ML estimates for materials that may not exist

Calculations on C22H16Cd2Hf6O8 in No. 2 with ML-r2SCAN+rVV10 yield a hole effective mass of 4.0 mₑ.
With ML-r2SCAN+rVV10, we obtain for Cmc21 HfGeTe4(010) on top of R-3 MgPdF6(11-20), coincidence cell 3 (remark: this method failed a lab check) a work of separation of 0.62 J/m^2.
Calculations on P41212 SiO2(001) on top of I41/amd TiO2(112) with ML-r2SCAN+rVV10 (remark: this method failed a lab check) yield a work of separation of 2.29 J/m^2.
Calculations on amorphous B77Fe14Zn9 at 2.441 g/cm³ with ML-r2SCAN+rVV10 (remark: a learned potential made the glass) yield a ΔE_form of 0.21 eV per atom.
With an ML model of the study of adsorption in HSE06 (starting from r2SCAN+rVV10's structures), we obtain for a (010)-oriented WZn3N4 surface in No. 31 an energy of adsorption of CO from the Heyd–Scuseria–Ernzerhof (HSE06) functional of -0.42 eV.
With ML-r²SCAN, we obtain for Zn2MoO6S in No. 57 a hole effective mass of 2.76 mₑ.
With ML-r²SCAN, we obtain for a-Si26.1Al8.7O65.2 (remark: a learned potential made the glass) an energy of formation per atom of -2.94 eV per atom.
With ML-r2SCAN+rVV10 with HSE06 band edges, we obtain for Fm-3m Cu(100) on R-3m Al4C3(0001) (remark: this method failed a lab check) a φBn of 0.77 eV.
With an ML model of a dielectric-dependent hybrid + spin-orbit coupling, we obtain for the NaSbO3/LaYO3 heterojunction, coherently strained to (001)-oriented LaYO3 (remark: this method failed a lab check) a conduction band offset Ec(second layer) − Ec(first layer) of 3.95 eV.
Calculations on the (100) surface of MgHf2Ir2 in P4/mbm with ML-RPBE yield an E_ads(O) from RPBE of -2.15 eV.
Calculations on Ta2Se/1L phosphorene with ML-r2SCAN+rVV10 with HSE06 band edges (remark: this method failed a lab check) yield a φBn of 0.31 eV.
With ML-r²SCAN, we obtain for the (10-10) surface of SrMgSe2 in P3121 an IP of 5.03 eV.